About these data: all values are estimated by a machine-learned model of the named method and are neither calculated nor measured. Some random noise has been added.

Next is a complex of the O-on-Se substitution and Cr substituting for Mo at nearest-neighbour separation in monolayer MoSe2 (remark: all defects neutral), where ML-HSE06 puts the defect-pair binding energy at 0.3 eV.
In this work, the film-substrate work of separation (including relaxation, with the impurity remaining on the surface where it is more stable) for the Rh(111)/α-cristobalite-type SiO2(101) boundary decorated with 8.6e14 atoms/cm² of Cl (remark: not checked against measurements) at the ML-r2SCAN level is 0.3 J/m².
In this work, the work of adhesion (energy per area to part the interface into relaxed surfaces, leaving the impurity where the energy is lower) for an overlayer of Cu(111) on B-ended aluminium diboride-type MgB2(10-14) with 11.7 atoms/nm² of Cl at the buried interface (remark: this method has passed no lab check, and failed one on pairs that react) at the ML-r2SCAN+rVV10 level is 0.40 J/m².
For the binding energy (separated minus paired, all defects neutral) for Zn at a site normally held by Ti and Mn on the Sr sublattice side by side in SrTiO3 (I4/mcm), the ML-HSE06 value is 3.3 eV.
In this work, the binding energy (energy released when two neutral defects form a neutral pair) for a pair of adjacent defects in C comprising a single Nb atom replacing C and Si on a host lattice site at the ML-HSE06 level is -1.65 eV.
ML-r2SCAN puts the relaxed separation work (lower of the values for leaving the impurity on the film or on the substrate) for the Pt(001)-on-scheelite-type SrMoO4(112) interface carrying an amount of S equivalent to 0.38 ML (remark: not checked against measurements) at 0.11 J/m².
ML-HSE06 predicts the defect-pair binding energy for the nearest-neighbour pair of Be on the Sr sublattice and one Nb atom in an interstitial position in tetragonal SrTiO3 (remark: all defects neutral) to be about 3.6 eV.
The interface segregation energy obtained with ML-r2SCAN for a single Zr interstitial at the buried interface of Cr3Si (A15)-covered SiGe(001) (remark: an idealized interface) is -2.4 eV.
For substitutional Cu immediately neighbouring a vacant lattice site in Ge, the ML-HSE06 binding energy (separated minus paired, all defects neutral) is 0.4 eV.
Applied to bixbyite Sc2O3 containing the Hf interstitial and the As-on-O substitution as nearest neighbours (remark: all defects neutral), ML-HSE06 gives the binding energy as about 5.0 eV.
The ML-r2SCAN+rVV10 functional places the relaxed separation work for the Pd(111)/S-ended 211 MAX-type Ti2SC(0001) boundary decorated with 3.2 atoms of Cr per square nanometre (remark: this method has passed no lab check, and failed one on pairs that react) at 3.0 J/m2.
Going by ML-HSE06, the neutral-pair binding energy for the Sr-on-Si substitution and the Hf_Ge substitutional defect side by side in SiGe (F-43m) should be 2.3 eV.
For reference, the ML-HSE06 pairwise binding energy for the C interstitial trapped at the O vacancy in SnO (P4/nmm) (remark: all defects neutral) is 1.57 eV.
The value we adopt for the ML-r2SCAN separation energy per unit area (after relaxation, impurity kept on the side that minimizes the energy) of Pd(111) on Hf-ended SrHfO3(101) (orthorhombic perovskite structure) with an amount of P equivalent to 3/4 ML where the two meet (remark: not checked against measurements) is 0.0 J/m².
We consider the TiAl(101)/YF3(010) (β-YF3 structure) interface with H at 10.8 atoms per nm² (remark: this method failed a lab check: a work of adhesion's change between two substrates), for which the ML-r2SCAN+rVV10 relaxed work of adhesion is about 0.44 J/m2.
We report the ML-r2SCAN work of separation after relaxation for the Os(0001)/ε-TaN-type TaN(10-11) stack with S at an areal density of 12.6 nm^-2 between the layers (remark: not checked against measurements) as 2.46 J/m2.
If you need the binding energy (drop in energy from two distant neutral defects to one neutral pair) for the N-on-S substitution with Zr at an interstitial site as its nearest neighbour in zinc-blende ZnS, ML-HSE06 gives about 4.5 eV.
